{"formula": "NaY6Zr2N9", "sg": "No. 187", "xc": "ML-HSE", "high-frequency dielectric constant": 6.93}
{"formula": "BAs (001) contacted by Zr2Ga", "xc": "ML-r²SCAN", "interfacial energy σ [J m-2]": 0.16}